| Compound | Method | Remark | Electron barrier height [eV] |
|---|---|---|---|
| ScPt3 on β-Ga2O3(-201) | ML-r2SCAN with HSE06 band edges | this method failed a lab check | 0.1 |
| cubic TaC(100) on tetragonal CaGeN2(110) | ML-r2SCAN+rVV10 with HSE06 band edges | this method failed a lab check | 2.0 |